Estimates, from a fitted model

For each compound: ML-estimated lattice part of the thermal conductivity [W/(m K)]; ML-estimated bulk modulus K [GPa]; ML-estimated thermal conductivity [W/m·K]; ML-estimated enthalpy of formation from the elements [eV/atom]; ML-estimated linear thermal expansion coefficient [10⁻⁶/K]
Zn0.4Mg0.6S (zinc magnesium sulfide) is 9.4 65 4.37 -1.43 6.8
TbAsSe (Pnma) is 4.06 90 1.96 -1.59 12.8
Yb0.94Ni0.32Fe3.68Sb12.07 (ytterbium nickel iron antimonide) is 1.20 90 1.35 -0.19 13.4
MgPO is 9.8 80 6.1 -1.90 9.4
Zn2Se2Ga2S3 is 5.8 51 3.11 -0.91 10.0
Ca0.784Eu0.196Fe4Sb12.08 (calcium europium iron antimonide) is 1.47 90 1.68 -0.19 13.8
TlGa4Se7 (thallium gallium selenide) is 1.45 35 0.76 -0.73 10.5
Yb0.94Fe3.6Ni0.4Sb12.07 (ytterbium iron nickel antimonide) is 1.20 90 1.33 -0.19 13.5
Sr0.94Fe1.44Ru2.56Sb12.08 is 1.64 100 1.65 -0.26 12.2
ZrCoO (zirconium cobalt oxide) is 15.7 190 11.4 -1.84 9.2
Ba0.92Si0.04Sn3.96Sb12.04 is 0.81 40 4.93 -0.18 16.0
NbCd2Si (niobium cadmium silicide) is 4.90 110 23.6 -0.17 12.4
V0.7Nb0.3Cu3S4 (vanadium niobium copper sulfide) is 4.79 47 3.48 -0.65 10.9
intermetallic NbAlIr2 is 8.6 260 19.5 -0.73 7.9
Eu0.8Yb0.2Co1.92As2 is 4.44 54 9.0 -0.70 15.3
AsRbZn is 2.75 35 3.17 -0.54 21.5
ErFeSb (erbium iron antimonide) is 3.72 90 3.71 -0.66 12.0
SmAgSe2 (samarium silver selenide) is 0.84 56 0.85 -1.38 13.5
NaCdSb (sodium cadmium antimonide) is 0.65 31 1.12 -0.38 29.5
Pr0.873Ce0.027Fe4Sb12 is 1.26 90 1.59 -0.22 13.2
Cs3As4S22Mo4 is 1.01 16 1.25 -0.57 25.7
SrBe2As2 is 10.6 69 8.7 -0.74 11.3
Sr3InAs3 (strontium indium arsenide) (#64) is 1.27 43 1.21 -1.11 14.5
intermetallic Sr5Cr2Bi6 is 1.12 39 1.12 -0.72 17.5